Machine-learning estimates for possibly hypothetical materials

compound; symmetry; system; functional; close anti-site pair energy [eV]
Rh2FeSi; Fm-3m, cubic; Rh_Fe + Fe_Rh antisite pair, charge: 0; ML-r²SCAN; 0.45
PmTh2Si; Cmcm; Pm and Th on each other's sites, charge: 0; ML-r²SCAN; 0.02
PdTa3S6; P6322, hexagonal; Pd_Ta + Ta_Pd antisite pair, charge: 0; ML-r²SCAN; 2.56
RaV2O6; Pbcn, orthorhombic; V–Ra antisite pair, charge: 0; ML-r²SCAN; 5.14
CaGa2Se4; I-4, tetragonal; Ga_Ca + Ca_Ga antisite pair, charge: 0; ML-r2SCAN+rVV10; 1.95
Cu2CTe3; Imm2, orthorhombic; C_Te + Te_C antisite pair, charge: 0; ML-r²SCAN; 4.11
CsRbWSe4; P21/m, monoclinic; W_Cs + Cs_W antisite pair, charge: 0; ML-r²SCAN; 5.26
NaSiBO4; I-4; Na and B on each other's sites, charge: 0; ML-r²SCAN; 4.85
Sr2In2O5; Pbcm, orthorhombic; O_Sr + Sr_O antisite pair, charge: 0; ML-r²SCAN; 6.82
CaGa4; I4/mmm; Ga and Ca on each other's sites, charge: 0; ML-r²SCAN; 2.82
Ti3GeC2; P63/mmc, hexagonal; Ge_Ti + Ti_Ge antisite pair, charge: 0; ML-r²SCAN; 4.88
LaAuZn2; Amm2; Au and Zn on each other's sites, charge: 0; ML-r²SCAN; 0.18
C13H18N2O7; P-1, triclinic; C_H + H_C antisite pair, charge: 0; ML-r²SCAN; 1.13
Hf2FeNi; P4/mmm, tetragonal; Ni_Hf + Hf_Ni antisite pair, charge: 0; ML-r²SCAN; 2.12
Ba2RuNbO6; Fm-3m; Nb and Ru on each other's sites, charge: 0; ML-r²SCAN; 0.26
Bi7Fe3Ti3O21; Cm, monoclinic; Ti_Fe + Fe_Ti antisite pair, charge: 0; ML-r2SCAN+U; 0.04